Estimates for ideal, clean interfaces

At the estimated r2SCAN+rVV10 level, the face-centered cubic Pd (110)/tetragonal Zr5Te4 (110) interface shows an ideal work of separation of 2.84 J m-2.
According to estimated r2SCAN+rVV10, I-42d ZnGeP2(110) on Fm-3m NaCl(110) has an ideal work of separation of 0.65 J m-2.
According to estimated r2SCAN+rVV10, the hexagonal TiB2 (10-12)/orthorhombic Ba2In2O5 (100) interface (remark: this method failed a lab check: work of separation) has an ideal work of separation of 4.99 J m-2.
At the estimated r2SCAN+rVV10 level, the tetragonal Nb4N5 (100)/trigonal MgI2 (0001) interface (remark: this method failed a lab check: work of separation) shows an ideal work of separation of 0.5 J m-2.
At the estimated r2SCAN+rVV10 level, Fm-3m Al(110) on P63/mmc La(0001) shows an ideal work of separation of 2.16 J m-2.
At the estimated r2SCAN+rVV10 level, the orthorhombic Ru2Si (100)/hexagonal YSi2 (11-20) interface shows an ideal work of separation of 4.78 J m-2.
At the estimated r2SCAN+rVV10 level, the MgCu2-type NdPt2 (100)/hexagonal Hf5Ge3 (10-10) interface shows an ideal work of separation of 3.8 J m-2.
According to estimated r2SCAN+rVV10, Rh(111) on TaC(110) (rock salt structure) (remark: this method has passed no lab check, and failed one on pairs that react) has an ideal work of separation of 5.27 J m-2.
At the estimated r2SCAN+rVV10 level, the cubic ZrC (100)/hexagonal Nb3S4 (10-10) interface shows an ideal work of separation of 1.81 J m-2.
At the estimated r2SCAN+rVV10 level, the cubic HfB12 (100)/cubic YZn (100) interface shows an ideal work of separation of 4.15 J m-2.
According to estimated r2SCAN+rVV10, the tetragonal HfH2 (112)/hexagonal Co (10-11) interface has an ideal work of separation of 3.34 J m-2.
At the estimated r2SCAN+rVV10 level, the cubic SrHg (100)/trigonal La2O3 (01-11) interface (remark: this method failed a lab check: work of separation) shows an ideal work of separation of 0.75 J m-2.
At the estimated r2SCAN+rVV10 level, the orthorhombic MoGe2 (001)/cubic ScSb (100) interface shows an ideal work of separation of 1.78 J m-2.
According to estimated r2SCAN+rVV10, Y2Si2O7 (110) covered by Re (0001) (remark: this method failed a lab check: a work of adhesion's change between two substrates) has an ideal work of separation of 1.22 J m-2.
At the estimated r2SCAN+rVV10 level, P21/m TiS3(001) on Fm-3m YN(100) shows an ideal work of separation of 0.79 J m-2.
At the estimated r2SCAN+rVV10 level, Ga(010) on Ta2C(01−12) (anti-CdI2 structure) (remark: this method has passed no lab check, and failed one on pairs that react) shows an ideal work of separation of 3.48 J m-2.
According to estimated r2SCAN+rVV10, MgF2 (100) covered by La (001) (remark: this method failed a lab check: a work of adhesion's change between two substrates) has an ideal work of separation of 0.51 J m-2.
At the estimated r2SCAN+rVV10 level, Im-3m Mo(110) on R-3m AgScO2(0001) (remark: this method failed a lab check: work of separation) shows an ideal work of separation of 2.2 J m-2.
At the estimated r2SCAN+rVV10 level, C2/m NbSb2(001) on Pm-3m TmMg(100) shows an ideal work of separation of 3.09 J m-2.
According to estimated r2SCAN+rVV10, the face-centered cubic Th (100)/orthorhombic HfSi2 (001) interface has an ideal work of separation of 2.75 J m-2.
According to estimated r2SCAN+rVV10, the rhombohedral Bi (0001)/cubic Si (110) interface (remark: this method failed a lab check: work of separation) has an ideal work of separation of 0.98 J m-2.
At the estimated r2SCAN+rVV10 level, R-3m RbHoSe2(0001) on I4/mmm Ba2PbO4(112) shows an ideal work of separation of 0.62 J m-2.
According to estimated r2SCAN+rVV10, the cubic LaPt2 (111)/Fe2P-type Pd2Si (0001) interface has an ideal work of separation of 3.09 J m-2.
According to estimated r2SCAN+rVV10, the tetragonal TiAlN2 (001) [rock salt (100)]/full-Heusler Co2FeSi (100) interface has an ideal work of separation of 4.67 J m-2.